At the ML-DFT (r2SCAN) level, KTi4C2Rh7 [Pmc21] shows a formation enthalpy of -0.56 eV per atom. According to ML-DFT (r2SCAN), orthorhombic Mg2PuN3 [Pnma, no. 62] has a formation enthalpy of -1.13 eV per atom. According to ML-DFT (r2SCAN), rhombohedral Cu4SnAs4Au6 [R3m, no. 160] has a formation enthalpy of 0.03 eV per atom. According to ML-r²SCAN+rVV10, monoclinic Tl2TiI2Cl4 [Cm, no. 8] has a formation enthalpy of -1.35 eV per atom. According to ML-hybrid DFT (HSE06), tetragonal BaSr2Pb3O9 [I4/mmm, no. 139] has a formation enthalpy of -1.67 eV per atom. According to ML-DFT (r2SCAN), cubic ScNiCuAl [F-43m, no. 216] has a formation enthalpy of -0.49 eV per atom. At the ML-DFT (r2SCAN) level, CuMnTe2 [I-42d] shows a formation enthalpy of -0.28 eV per atom. According to ML-r²SCAN+rVV10, orthorhombic ScNiSi [Pnma, no. 62] has a formation enthalpy of -0.94 eV per atom. At the ML-DFT (r2SCAN) level, rhombohedral Pd3PtIn4 [R3, no. 146] shows a formation enthalpy of -0.58 eV per atom. According to ML-r²SCAN+rVV10, tetragonal AgInSiS4 [I-4, no. 82] has a formation enthalpy of -0.63 eV per atom. According to ML-r²SCAN+U, orthorhombic Cu2ZnNiF5 [Cmmm, no. 65] has a formation enthalpy of -1.71 eV per atom. According to ML-r²SCAN+rVV10, Ag7Sn [P-6m2] has a formation enthalpy of 0.02 eV per atom. According to ML-DFT (r2SCAN), rhombohedral ZnCu4Bi4 [R-3m, no. 166] has a formation enthalpy of 0.14 eV per atom. According to ML-DFT (r2SCAN), tetragonal Zr3Sn8Ru4Pt [P4/mmm, no. 123] has a formation enthalpy of -0.36 eV per atom. At the ML-r²SCAN+rVV10 level, monoclinic ordered Cd0.5Zn0.5Sb2 [P2_1/c, no. 14] shows a formation enthalpy of -0.03 eV per atom. According to ML-hybrid DFT (HSE06), tetragonal Be19Al3B3C10 [I4/mmm, no. 139] has a formation enthalpy of -0.13 eV per atom. According to ML-r²SCAN+rVV10, Cd2SnSe4 [I-4] has a formation enthalpy of -0.59 eV per atom. According to ML-r²SCANh, monoclinic SrSnSiO5 [C2/c, no. 15] has a formation enthalpy of -2.77 eV per atom. At the ML-r²SCAN+rVV10 level, trigonal Ni2VSe3 [P-3m1, no. 164] shows a formation enthalpy of -0.51 eV per atom. At the ML-r²SCAN+rVV10 level, orthorhombic KBaCdPTe [Cmc2_1, no. 36] shows a formation enthalpy of -1.10 eV per atom. According to ML-DFT (r2SCAN), monoclinic Mg12Ag3Pd16Pt15 [C2/m, no. 12] has a formation enthalpy of -0.53 eV per atom. At the ML-DFT (r2SCAN) level, tetragonal Ni10P9Au5 [P4/mbm, no. 127] shows a formation enthalpy of -0.30 eV per atom. According to ML-DFT (r2SCAN), monoclinic Ti2TaSi [Pm, no. 6] has a formation enthalpy of -0.50 eV per atom. According to ML-DFT (r2SCAN), orthorhombic ZrMnO3 [Pnma, no. 62] has a formation enthalpy of -2.98 eV per atom.